{"formula": "glassy Zr0.71Ti0.2Si0.09O2", "xc": "ML-r2SCAN with HSE06's shift", "remark": "a learned potential made the glass; this method failed a lab check", "estimated Tauc gap [eV]": 4.46}
{"formula": "In2RbCsP2O", "sg": "P-1", "xc": "ML-r2SCAN+rVV10", "energy of formation [eV/atom]": -0.93}
{"formula": "Pt host with Sr solute at T = 800 K", "xc": "ML-r2SCAN meta-GGA", "free energy of segregation to grain boundaries [eV]": -1.46}
{"formula": "In(101)/BaTiF6(01-12) junction", "xc": "ML-r2SCAN+rVV10", "remark": "this method failed a lab check", "work of separation [J/m²]": 0.24}
{"formula": "W7CrVN10", "sg": "P3", "xc": "ML-r2SCAN meta-GGA", "energy of formation [eV/atom]": -0.60}
{"formula": "crystalline AlCu/amorphous Al2O3 interface", "xc": "ML-r2SCAN meta-GGA", "remark": "a learned potential made the glass; this method failed a lab check", "effective work function [eV]": 3.90}
{"formula": "GaCa2SrO4F", "sg": "P2_1", "case": "(102) face", "xc": "ML-r2SCAN meta-GGA", "ionization energy [eV]": 4.82}
{"formula": "Ba2CaTeO6", "sg": "Fm-3m", "case": "Cl on O's site, in the growth that favours it most", "xc": "ML-r2SCAN with HSE06 band edges", "remark": "further charges may be stable", "formation energy with Fermi level in mid gap [eV]": 2.55}
{"formula": "MoAg4Cu10O14", "sg": "P31m", "xc": "ML-HSE06 hybrid DFT", "estimated band gap [eV]": 0.93}
{"formula": "MnPd5Al", "sg": "P4/mmm", "xc": "ML-r2SCAN meta-GGA", "bulk modulus [GPa]": 155}
{"formula": "bilayer ScAgP2S6", "xc": "ML-r2SCAN+rVV10", "remark": "this method failed a lab check", "work of separation [J/m²]": 0.242}
{"formula": "tetragonal HfO2(001)/In2Ge2O7(010)", "xc": "ML-r2SCAN+rVV10 with HSE06 band edges", "valence offset (film less substrate) [eV]": -0.02}
{"formula": "omega-Hf", "case": "dilute solid solution of yttrium", "xc": "ML-r2SCAN meta-GGA", "heat of solution from its element [eV]": 0.57}
{"formula": "ReEuH9", "sg": "P6_3/mmc", "xc": "ML-HSE06 hybrid DFT", "estimated band gap [eV]": 2.06}
{"formula": "In0.25Ga0.75P0.1875Sb0.8125/AlxGa1−xSb (x = 0.25) grown on Al0.9375Ga0.0625Sb(001)", "xc": "ML-HSE06 + SOC", "remark": "this method failed a lab check", "hole barrier from the first layer into the second [eV]": 0.05}
{"formula": "ScCu/InGaP2(110) Schottky contact", "xc": "ML-r2SCAN meta-GGA", "interface energy [J/m²]": -1.46}